Surrogate-model predictions

4H-silicon carbide, As_Si-S_C associate | ML-estimated HSE06 (remark: shallow levels aren't counted) | (3+/2+) level's depth below the conduction band minimum: 1.85 eV